Task: estimate the ML-r2SCAN+U shifted to the HSE06 gap result for SrZnF4 (strontium zinc fluoride) in #36.
Answer: RI at 589 nm (along c) 1.48

Task: estimate the ML-r2SCAN shifted to the HSE06 gap result for Li2Be2Si3O9 in #62.
Answer: RI at 589 nm (along c) 1.56

Task: estimate the ML-r2SCAN shifted to the HSE06 gap result for CaAl3B11C11 in #167.
Answer: RI at 589 nm (along c) 3.03

Task: estimate the ML-r2SCAN shifted to the HSE06 gap result for Na2Sr9B12As14 in #58.
Answer: RI at 589 nm (along c) 3.29

Q: What does ML-r2SCAN shifted to the HSE06 gap give for Zn2GeO4 in #62?
A: The RI at 589 nm (along c) is 1.79.

Q: What does ML-r2SCAN+rVV10 shifted to the HSE06 gap give for BaCu2SnS4 in P3121?
A: The RI at 589 nm (along c) is 3.05.

Task: estimate the ML-r2SCAN+rVV10 shifted to the HSE06 gap result for K4RbTlBi2I12 in #2.
Answer: RI at 589 nm (along c) 2.39

Q: What does ML-r2SCAN shifted to the HSE06 gap give for AlGd(PO4)2 in #119?
A: The RI at 589 nm (along c) is 1.70.

Q: What does ML-r2SCAN shifted to the HSE06 gap+SOC give for K2BaPa2O7 (potassium barium protactinium oxide) in #139?
A: The RI at 589 nm (along c) is 1.90.

Q: What does ML-r2SCAN+rVV10 shifted to the HSE06 gap give for Ag2OsCl6 in P-1?
A: The RI at 589 nm (along c) is 2.42.

Q: What does ML-r2SCAN shifted to the HSE06 gap give for NaLiB2C2 in P63/mmc?
A: The RI at 589 nm (along c) is 2.85.

Task: estimate the ML-r2SCAN+rVV10 shifted to the HSE06 gap result for UTi2VGa2I14 in #2.
Answer: RI at 589 nm (along c) 2.39